Surrogate-model predictions (not first-principles results)

C14H14Cl2Sn (C2/c, no. 15) was studied in ML-r2SCAN+rVV10 shifted to the HSE06 gap, where its estimated onset above band gap equals 0.084 eV.
Within ML-r2SCAN+U shifted to the HSE06 gap, Y2Cr5In3O18 (P-1, no. 2) is found to have an estimated onset above band gap of 0.095 eV.
Within ML-r2SCAN+rVV10 shifted to the HSE06 gap, CuAl5TeS7 (P21) is found to have an estimated onset above band gap of 0.349 eV.
Rb6IBr5 (R-3c, no. 167) was studied in ML-r2SCAN+rVV10 shifted to the HSE06 gap, where its estimated onset above band gap equals 0.050 eV.
Within ML-r2SCAN+U shifted to the HSE06 gap, PtSc2(PO4)3 (C2/c, no. 15) is found to have an estimated onset above band gap of 0.040 eV.
Within ML-r2SCAN+U shifted to the HSE06 gap, CaSnVF6 (P-31c) is found to have an estimated onset above band gap of 0.245 eV.
Within ML-r2SCAN+U shifted to the HSE06 gap, cesium zinc trifluoride (P63/mmc, no. 194) is found to have an estimated onset above band gap of 0.889 eV.
CaHg3F8 (Pm-3m) was studied in ML-r2SCAN shifted to the HSE06 gap, where its estimated onset above band gap equals 1.166 eV.
Within ML-r2SCAN+rVV10 shifted to the HSE06 gap, Tl6SAt4 (P4/mnc, no. 128) is found to have an estimated onset above band gap of 0.201 eV.
Within ML-r2SCAN shifted to the HSE06 gap, RbLiZrF6 (P-31c, no. 163) is found to have an estimated onset above band gap of 0.061 eV.
FrNaCeBr6 (P-31c, no. 163) was studied in ML-r2SCAN+rVV10 shifted to the HSE06 gap, where its estimated onset above band gap equals 0.087 eV.
cesium scandium molybdate (P-3m1, no. 164) was studied in ML-r2SCAN shifted to the HSE06 gap, where its estimated onset above band gap equals 0.144 eV.
Within ML-r2SCAN+rVV10 shifted to the HSE06 gap, Nb2Sb2S7 (Imm2) is found to have an estimated onset above band gap of 0.267 eV.
Within ML-r2SCAN shifted to the HSE06 gap, LaY4Sc2InO12 (P1, no. 1) is found to have an estimated onset above band gap of 0.171 eV.
Na2UO2Te2 (C2/m) was studied in ML-r2SCAN shifted to the HSE06 gap, where its estimated onset above band gap equals 0.132 eV.
Within ML-r2SCAN+rVV10 shifted to the HSE06 gap, Na3Sr2ThSe6 (C2/m, no. 12) is found to have an estimated onset above band gap of 0.231 eV.
BiCr(ClO4)2 (P-3m1, no. 164) was studied in ML-r2SCAN+U shifted to the HSE06 gap, where its estimated onset above band gap equals 0.242 eV.
Sr6Mg6Ti2Rh5O23 (R32, no. 155) was studied in ML-r2SCAN+U shifted to the HSE06 gap, where its estimated onset above band gap equals 0.107 eV.
Within ML-r2SCAN+rVV10 shifted to the HSE06 gap, TlSrVS4 (P21/m, no. 11) is found to have an estimated onset above band gap of 0.247 eV.
Within ML-r2SCAN+rVV10 shifted to the HSE06 gap, C9H4N3OSTl (P21/c, no. 14) is found to have an estimated onset above band gap of 0.071 eV.
Within ML-r2SCAN+rVV10 shifted to the HSE06 gap, C10H12Se4N2 (P-1) is found to have an estimated onset above band gap of 0.095 eV.
Within ML-r2SCAN+rVV10 shifted to the HSE06 gap, C10H8Au2Cl2O2Pb (C2/c, no. 15) is found to have an estimated onset above band gap of 0.152 eV.
AuSbSO2F6 (P1, no. 1) was studied in ML-r2SCAN shifted to the HSE06 gap, where its estimated onset above band gap equals 0.090 eV.
BiTl2GaTe6 (C2/c, no. 15) was studied in ML-r2SCAN+rVV10 shifted to the HSE06 gap, where its estimated onset above band gap equals 0.265 eV.